formula, symmetry, case, theory, remark, result
BeHfO3, #148, -, ML-r2SCAN, -, high-frequency dielectric constant 3.9
amorphous Fe58Y26Si11B5, -, -, ML-r2SCAN, a learned potential made the glass; the modulus is about 15% above a fully relaxed glass's, E-modulus 85 GPa
BaIrPdSb2, #129, -, ML-r2SCAN, -, modulus of rigidity (G) 35 GPa
HfMo2 on GaAs(001), -, -, ML-r²SCAN with HSE06 band edges, this method failed a lab check, n-SBH 0.5 eV
I4/mcm SrS2(001)/R-3m Ba3V2O8(01-15) junction, -, -, ML-r²SCAN+rVV10 with HSE06 band edges, -, VBO (SrS2 relative to Ba3V2O8) 2.8 eV
Pt2GeP, #53, -, ML-r2SCAN, -, formation energy per atom -0.4 eV/atom
Ca9Mg5Co4, #225, -, ML-r2SCAN, -, plasma energy 1.9 eV
Y2Zn3N, #26, -, ML-r2SCAN, -, plasma energy 3.0 eV
Zn0.4375Hg0.5625S–In0.4375Al0.1875Ga0.375As heterointerface on a (001) GaAs substrate, -, -, ML-HSE06 + SOC, this method failed a lab check, CBO (In0.4375Al0.1875Ga0.375As relative to Hg0.5625Zn0.4375S) 0.7 eV
a-Zr0.73Hf0.27OxNy (N/(N+O) = 0.5), -, -, ML-r²SCAN+rVV10, a learned potential made the glass, per-atom formation energy -2.6 eV/atom
KTb(V2O4)(SO4)·H2O, #14, -, ML-r²SCAN+rVV10, -, electron band mass 9 mₑ
AcPSe, #62, -, ML-r²SCAN+rVV10, -, modulus of rigidity (G) 38 GPa
β-AlIn0.25Ga0.75O3/β-Al0.5In0.5GaO3 on β-Ga2O3(001), -, -, an ML model of a dielectric-dependent hybrid + SOC, this method failed a lab check, VBO (β-AlIn0.25Ga0.75O3 relative to β-Al0.5In0.5GaO3) -0.4 eV
CaCeAlS4, P21/m, -, ML-r²SCAN+rVV10, -, estimated electronic band gap 0.6 eV
MnCuSF, #129, vacant F site, ML-HSE06, further charges may be stable, (+/0) CTL above the VBM 1.5 eV
Ba2As2O5, P21/c, -, ML-r2SCAN, without LO-TO splitting, highest Γ-point phonon frequency 751 cm⁻¹